Values estimated by a neural network for possibly hypothetical materials:

YGaO2Se (Cmc21), As on Se's site, in the growth that favours it most; ML-r²SCAN with HSE06 band edges (remark: further charges may be stable); midgap formation energy 1.01 eV
cubic GaCuMgLi (F-43m); ML-r2SCAN; shear modulus 45.2 GPa
amorphous Al23As28Se49; ML-r²SCAN+rVV10 (remark: a learned potential made the glass); density 4.14 g/cm³
orthorhombic La2Sc3 (Ibam); ML-r2SCAN; compression modulus 37.2 GPa
amorphous Al58P24Si18 oxide; ML-r²SCAN with HSE06's shift (remark: a learned potential made the glass; this method failed a lab check); predicted band gap energy by the Tauc method 6.62 eV
orthorhombic MnNiTl2O6 (Ibca); ML-r²SCAN+U; average electron effective mass 0.39 mₑ
Ba0.5Pb0.5Hf0.25Ti0.75O3/BaSn0.25Hf0.75O3 grown on BiSc0.75In0.25O3(001); an ML model of a dielectric-dependent hybrid + spin-orbit coupling (remark: this method failed a lab check); Ev(first layer) - Ev(second layer) 1.07 eV
NdHf4Al3Ga4O20 (R-3m); ML-r2SCAN; compression modulus 210 GPa
Ca2PtRh (P21), neutral Rh vacancy, Rh-rich; ML-r2SCAN; ΔEf 0.70 eV
Ga7AlS12 (R-3), (21-34) surface; ML-r2SCAN; IP 6.20 eV
cubic CsI5 (P-43m); ML-r²SCAN+rVV10; hole eff. mass 1.71 mₑ
rhombohedral Ga2O3(10-11)/YGaO3(100) [Pnma] heterojunction; ML-r²SCAN+rVV10 with HSE06 band edges; Ev(film) - Ev(substrate) -0.10 eV